Estimated by a model fitted to DFT

When orthorhombic VB(010)/hexagonal LaZn5(11-21) is calculated with ML-predicted r²SCAN+rVV10, the interfacial work of separation is 3.48 J m⁻².

We ran ML-predicted r²SCAN+rVV10 on tetragonal LaCuOSe(100)/cubic InP(100) and found that its interfacial work of separation is 0.94 J m⁻².

We ran ML-predicted r²SCAN+rVV10 on orthorhombic ScSi(001)/rock-salt TbN(100) (remark: this method failed a lab check: work of separation) and found that its interfacial work of separation is 1.48 J m⁻².

We ran ML-predicted r²SCAN+rVV10 on P4/mmm CuAu(001) on Pm-3m HfIr3(111) and found that its interfacial work of separation is 4.15 J m⁻².

We ran ML-predicted r²SCAN+rVV10 on fcc Au(100)/cubic K2PdCl6(100) (remark: this method failed a lab check: work of separation) and found that its interfacial work of separation is 0.45 J m⁻².

We ran ML-predicted r²SCAN+rVV10 on a Ga(010)/O-ended delafossite-structured PtCoO2(0001) stack (remark: this method has passed no lab check, and failed one on pairs that react) and found that its interfacial work of separation is 3.14 J m⁻².

We ran ML-predicted r²SCAN+rVV10 on rutile IrO2(100)/tetragonal PdS(110) (remark: this method failed a lab check: work of separation) and found that its interfacial work of separation is 1.65 J m⁻².

We ran ML-predicted r²SCAN+rVV10 on cubic AuZn(110)/trigonal CaCd2As2(10-11) (remark: this method failed a lab check: work of separation) and found that its interfacial work of separation is 1.08 J m⁻².